Estimates for ideal, clean interfaces

surrogate r²SCAN+rVV10 gives P4132 Ta3Al2C(110) on R32 Ni3S2(01-12) an ideal work of separation of 4.39 J m⁻².

surrogate r²SCAN+rVV10 gives cubic Cu (111) on a cubic RbBr (100) substrate (remark: this method failed a lab check: work of separation) an ideal work of separation of 0.35 J m⁻².

surrogate r²SCAN+rVV10 predicts that monoclinic GeS$_2$ (001) on a rhombohedral MgAl$_2$Se$_4$ (0001) substrate has an ideal work of separation of 0.21 J m⁻².

surrogate r²SCAN+rVV10 predicts that Pm-3m ThRh3(111) on R-3m Ba3P2O8(0001) (remark: this method failed a lab check: work of separation) has an ideal work of separation of 1 J m⁻².

surrogate r²SCAN+rVV10 predicts that tetragonal GeO$_2$ (100) on a tetragonal CaHCl (001) substrate has an ideal work of separation of 0.28 J m⁻².

surrogate r²SCAN+rVV10 gives cubic MgO (100) on a rhombohedral NaScO$_2$ (10-14) substrate an ideal work of separation of 0.59 J m⁻².

surrogate r²SCAN+rVV10 gives tetragonal NbIr (100) on a rhombohedral Ba$_2$PCl (01-12) substrate (remark: this method failed a lab check: work of separation) an ideal work of separation of 1.47 J m⁻².

surrogate r²SCAN+rVV10 gives cubic CuS$_2$ (100) on a cubic NaCl (100) substrate (remark: this method failed a lab check: work of separation) an ideal work of separation of 0.35 J m⁻².

surrogate r²SCAN+rVV10 gives trigonal Sc$_2$C (0001) on a tetragonal SrMoO$_4$ (001) substrate (remark: this method failed a lab check: work of separation) an ideal work of separation of 2.16 J m⁻².

surrogate r²SCAN+rVV10 gives cubic InTe (111) on a cubic NiSi$_2$ (110) substrate an ideal work of separation of 1.19 J m⁻².

surrogate r²SCAN+rVV10 gives tetragonal MnIr (112) on a tetragonal Y$_2$BiO$_2$ (101) substrate an ideal work of separation of 1.85 J m⁻².

surrogate r²SCAN+rVV10 predicts that cubic TaC (100) on an orthorhombic SrRuO$_3$ (010) substrate has an ideal work of separation of 2.17 J m⁻².

surrogate r²SCAN+rVV10 gives hexagonal CdS (0001)A on a cubic InP (111)A substrate an ideal work of separation of 0.84 J m⁻².

surrogate r²SCAN+rVV10 predicts that the Ag (111)/Mo-terminated rhombohedral MoB2-type MoB$_2$ (0001) interface (remark: this method has passed no lab check, and failed one on pairs that react) has an ideal work of separation of 3.04 J m⁻².

surrogate r²SCAN+rVV10 gives P63/mmc Re(10-10) on R-3m CuAlO2(01-12) (remark: this method failed a lab check: work of separation) an ideal work of separation of 1.94 J m⁻².

surrogate r²SCAN+rVV10 predicts that cubic SrZrO$_3$ (110) on a cubic Cu$_3$TaTe$_4$ (100) substrate has an ideal work of separation of 0.63 J m⁻².

surrogate r²SCAN+rVV10 predicts that trigonal IrGe$_4$ (10-10) on a tetragonal MoSi$_2$ (110) substrate has an ideal work of separation of 2.65 J m⁻².

surrogate r²SCAN+rVV10 gives hexagonal NiAs (10-10) on an orthorhombic ScSi (010) substrate an ideal work of separation of 2.14 J m⁻².

surrogate r²SCAN+rVV10 gives cubic NdPt$_2$ (111) on an orthorhombic BaSiO$_3$ (001) substrate (remark: this method failed a lab check: work of separation) an ideal work of separation of 1.31 J m⁻².

surrogate r²SCAN+rVV10 gives cubic Pt (100) on a tetragonal KInTe$_2$ (110) substrate (remark: this method failed a lab check: work of separation) an ideal work of separation of 2.34 J m⁻².

surrogate r²SCAN+rVV10 gives hexagonal Cr$_2$AlC (0001) on an orthorhombic LaBO$_3$ (011) substrate (remark: this method failed a lab check: work of separation) an ideal work of separation of 0.77 J m⁻².

surrogate r²SCAN+rVV10 predicts that cubic LaZn (110) on an orthorhombic MgSiN$_2$ (010) substrate (remark: this method failed a lab check: work of separation) has an ideal work of separation of 1.68 J m⁻².

surrogate r²SCAN+rVV10 gives Im-3m K(111) on P42/mnm MoO2(100) an ideal work of separation of 1.56 J m⁻².

surrogate r²SCAN+rVV10 predicts that Pm-3m Pd3Sn(110) on Pnma LaScO3(100) (remark: this method failed a lab check: work of separation) has an ideal work of separation of 1.45 J m⁻².